1. Te2SeO7 in Pmn21, No. 31, (110) surface: ML-r²SCAN+rVV10 predicted gap at face 3.59 eV
2. Li4Zn3Si2N6 in C2/m, No. 12, (110) surface: ML-r²SCAN predicted gap at face 1.85 eV
3. CsCeZnSe2S in Cmcm, No. 63, (010) surface: ML-r²SCAN+rVV10 predicted gap at face 0.93 eV
4. Sr3O(OH)2I2 in C2/m, No. 12, (010) surface: ML-r²SCAN predicted gap at face 3.78 eV